Estimates, from a fitted model

Each compound, then its ML-estimated ionization energy [eV]
Li2AgAs 4.03
Ag₅CsS₃ (P6̄, hexagonal) 4.54
Br₃GeH₅N₂Pb 6.27
rubidium tin trichloride 6.53
Cd₂S₃ 6.38
tellurium dibromide 6.25
Cr₁.₉₃₅Ga₀.₁₅S₃ 6.11
Zn₁.₆Sn₀.₄As₂ 5.33
H₄AuC₂O₂N₃ 7.01
GeH9C4I3N4 6.36
Cd₀.₆Ge₁.₄N₂ 6.05
Mg₂P₂Sr 4.59
Cd₃Pb₂Se₅ 5.89
Sn₀.₈Ti₀.₂O₂ 8.82
Ga₅Sb₃Te₃ 5.11
CsORb 2.78
Se₀.₁₅S₀.₈₅ 6.31
Fe2Se3 5.66
Se₃TiYb 5.19
SnGe2I10 6.23
H₄C₉NF₄ 7.13
Cu₂Te₄W₃ 4.85